Machine-learning estimates, not calculations

Within ML-predicted DFT-HSE06, Ti on Zr's site next to a vacancy of Zr in ZrSiO4 (space group I41/amd) is found to have a binding energy (positive if they attract) (Ti_Zr(0) + v_Zr(-4) → Ti_Zr–v_Zr(-4)) of 0.35 eV. The carbon–titanium complex (C$_\text{i}$–Ti$_\text{La}$) in rhombohedral lanthanum aluminate was studied in ML-DFT-HSE06, where its binding energy (positive if they attract) (between neutral defects) equals 1.69 eV. The silver–silver complex (Ag$_\text{Zr}$–Ag$_\text{Zr}$) in HZO (space group #7) (an ordered alloy) was studied in ML-DFT-HSE06, where its binding energy (positive if they attract) (Ag_Zr(0) + Ag_Zr(0) → Ag_Zr–Ag_Zr(0)) equals 0.9 eV. I migration by the interstitial mechanism in Al2O3 (space group R-3c) (corundum, charge +3) was studied in ML-predicted DFT-r2SCAN, where its migration barrier equals 2.87 eV. Within estimated DFT-r2SCAN, Br migration by the interstitial mechanism in WSe2 (space group P63/mmc) (bulk 2H, charge -1) is found to have a migration barrier of 1.2 eV. Within ML-DFT-HSE06, the carbon–nitrogen complex (C$_\text{i}$–N$_\text{O}$) in ceria (CeO$_2$) is found to have a binding energy (positive if they attract) (between neutral defects) of 2.09 eV. The indium–fluorine complex (In$_\text{C}$–F$_\text{C}$) in 4H-silicon carbide (space group #186) was studied in surrogate DFT-HSE06 (remark: shallow levels aren't counted), where its transition level below conduction band (+2/+1) equals 1.91 eV. The yttrium–tungsten complex (Y$_\text{Hf}$–W$_\text{Hf}$) in hafnium oxide (space group #29) was studied in ML-predicted DFT-HSE06 (remark: shallow levels aren't counted), where its transition level above valence band (-1/-2) equals 4.97 eV. The tin–gallium complex (Sn$_\text{Mg}$–Ga$_\text{Mg}$) in rock-salt magnesium oxide was studied in surrogate DFT-HSE06, where its binding energy (positive if they attract) (Ga_Mg(-1) + Sn_Mg(0) → Ga_Mg–Sn_Mg(-1)) equals 0.46 eV. Within ML-DFT-r2SCAN, interstitial niobium diffusion in zinc-blende ZnSe (space group #216) (5+ charge state) is found to have a migration barrier of 1.95 eV. Within ML-DFT-HSE06, the niobium–fluorine complex (Nb$_\text{Be}$–F$_\text{O}$) in wurtzite beryllium oxide (remark: shallow levels aren't counted) is found to have a transition level above valence band (0/-1) of 7.1 eV. Within ML-DFT-HSE06, the lithium–beryllium complex (Li$_\text{W}$–Be$_\text{W}$) in tungstenite (tungsten disulfide) (space group #194) (remark: shallow levels aren't counted) is found to have a transition level above valence band (-1/-2) of 0.84 eV. The titanium–aluminum complex (Ti$_\text{Zn}$–Al$_\text{Zn}$) in zinc-blende ZnTe was studied in ML-DFT-HSE06 (remark: shallow levels aren't counted), where its transition level above valence band (+2/+1) equals 0.48 eV. Within estimated DFT-HSE06, the molybdenum–molybdenum complex (Mo$_\text{Ge}$–Mo$_\text{Ge}$) in rutile germanium dioxide (space group #136) is found to have a binding energy (positive if they attract) (Mo_Ge(0) + Mo_Ge(+1) → Mo_Ge–Mo_Ge(+1)) of 0.79 eV. Within ML-predicted DFT-HSE06, the tin–sulfur complex (Sn$_\text{In}$–S$_\text{O}$) in bixbyite indium oxide is found to have a binding energy (positive if they attract) (between neutral defects) of -0.02 eV. The niobium–boron complex (Nb$_\text{Ti}$–B$_\text{Ti}$) in rutile titanium dioxide was studied in estimated DFT-HSE06 (remark: shallow levels aren't counted), where its transition level above valence band (0/-1) equals 3.16 eV. The silicon–fluorine complex (Si$_\text{C}$–F$_\text{C}$) in carbon (space group #227) was studied in surrogate DFT-HSE06, where its binding energy (positive if they attract) (F_C(+1) + Si_C(0) → F_C–Si_C(+1)) equals 2.14 eV. Within estimated DFT-HSE06, W on B's site next to interstitial Cl in BN (space group F-43m) is found to have a binding energy (positive if they attract) (between neutral defects) of 2.71 eV. An Y vacancy next to a substitutional Mn impurity at the Y site in C-type yttrium oxide was studied in estimated DFT-HSE06, where its binding energy (positive if they attract) (Mn_Y(0) + v_Y(0) → Mn_Y–v_Y(0)) equals 1.13 eV. Within surrogate DFT-HSE06, Al on Zn's site next to As on O's site in InGaZnO4 (space group P2/m) (an ordered alloy) is found to have a binding energy (positive if they attract) (Al_Zn(+1) + As_O(+1) → Al_Zn–As_O(+2)) of -0.29 eV. The vanadium interstitial adjacent to a tellurium substitutional in diamond cubic silicon was studied in estimated DFT-HSE06 (remark: shallow levels aren't counted), where its transition level above valence band (+1/0) equals 1.05 eV. The calcium–carbon complex (Ca$_\text{Si}$–C$_\text{N}$) in β-silicon nitride was studied in estimated DFT-HSE06, where its binding energy (positive if they attract) (C_N(+1) + Ca_Si(+1) → C_N–Ca_Si(+2)) equals 2.25 eV. Within surrogate DFT-HSE06, the phosphorus–aluminum complex (P$_\text{Zn}$–Al$_\text{Zn}$) in wurtzite zinc oxide (space group #186) is found to have a binding energy (positive if they attract) (Al_Zn(+1) + P_Zn(+3) → Al_Zn–P_Zn(+4)) of -1.33 eV. Within estimated DFT-HSE06, the beryllium–boron complex (Be$_\text{i}$–B$_\text{Si}$) in disilicon dinitride oxide (space group #36) (remark: shallow levels aren't counted) is found to have a transition level above valence band (+1/-1) of 4.98 eV. The antimony–fluorine complex (Sb$_\text{Ga}$–F$_\text{O}$) in beta-gallium oxide was studied in ML-predicted DFT-HSE06, where its binding energy (positive if they attract) (F_O(+1) + Sb_Ga(+2) → F_O–Sb_Ga(+3)) equals -1.06 eV. Within ML-predicted DFT-r2SCAN, interstitial bismuth diffusion in ordered zinc-blende GeSi (space group #216) (1- charge state) is found to have a migration barrier of 1.38 eV. The vacancy–aluminum complex (V$_\text{Hf}$–Al$_\text{Si}$) in hafnium silicate (space group #141) was studied in ML-estimated DFT-HSE06 (remark: shallow levels aren't counted), where its transition level below conduction band (0/-1) equals 5.86 eV. Interstitial palladium diffusion in zinc-blende cadmium telluride (space group #216) (neutral charge state) was studied in surrogate DFT-HSE06, where its migration barrier equals 0.48 eV. The cobalt–titanium complex (Co$_\text{i}$–Ti$_\text{Sn}$) in romarchite (tin monoxide) was studied in ML-estimated DFT-HSE06 (remark: shallow levels aren't counted), where its transition level above valence band (+2/+1) equals 0.41 eV. Interstitial bromine diffusion in wurtzite gallium nitride (space group #186) (3+ charge state) was studied in ML-estimated DFT-r2SCAN, where its migration barrier equals 1.37 eV. Within ML-DFT-HSE06, In on Zr's site next to Ti on Zr's site in monoclinic ZrO2 (space group P21/c) (remark: shallow levels aren't counted) is found to have a transition level above valence band (+1/0) of 0.49 eV. The carbon–nitrogen complex (C$_\text{i}$–N$_\text{O}$) in hexagonal lanthanum oxide (space group #164) was studied in ML-estimated DFT-HSE06, where its binding energy (positive if they attract) (Fermi level at mid-gap) equals 2.33 eV.